glassy B0.91Hf0.09 by ML-r²SCAN (remark: a learned potential made the glass; the modulus is about 15% above a fully relaxed glass's) → Young's modulus 244 GPa
glassy Si0.48Se0.46Te0.06 by ML-r²SCAN+rVV10 (remark: a learned potential made the glass) → Young's modulus 27 GPa
glassy B0.54Ca0.33H0.13 (mass density 2.221 g cm⁻³) by ML-r²SCAN+rVV10 (remark: a learned potential made the glass) → Young's modulus 78 GPa
melt-quenched amorphous Ni0.65Fe0.26Zr0.09 by ML-r²SCAN (remark: a learned potential made the glass; the modulus is about 15% above a fully relaxed glass's) → Young's modulus 130 GPa
melt-quenched amorphous In0.63Sn0.28Ga0.09 by ML-r²SCAN+rVV10 (remark: a learned potential made the glass) → Young's modulus 40 GPa
glassy zirconium aluminum hafnium oxynitride (Zr0.69Al0.25Hf0.06O0.997N0.585) by ML-r²SCAN+rVV10 (remark: a learned potential made the glass) → Young's modulus 153 GPa
glassy Te0.43Se0.29Mg0.28 by ML-r²SCAN+rVV10 (remark: a learned potential made the glass) → Young's modulus 29 GPa
glassy Sn0.46Al0.45Ti0.09Ox by ML-r²SCAN+rVV10 (remark: a learned potential made the glass) → Young's modulus 147 GPa
glassy lanthanum hafnium strontium oxynitride (La0.45Hf0.34Sr0.21O1.384N0.12) by ML-r²SCAN+rVV10 (remark: a learned potential made the glass) → Young's modulus 85 GPa
glassy Co0.56N0.26Pb0.11Si0.07 by ML-r²SCAN (remark: a learned potential made the glass; the modulus is about 15% above a fully relaxed glass's) → Young's modulus 98 GPa
amorphous Ge23Te41Si36 by ML-r²SCAN+rVV10 (remark: a learned potential made the glass) → Young's modulus 35 GPa
glassy tantalum-hydrogen (60 at.% Ta and 40 at.% H, mass density 2.288 g cm⁻³) by ML-r²SCAN+rVV10 (remark: a learned potential made the glass) → Young's modulus 193 GPa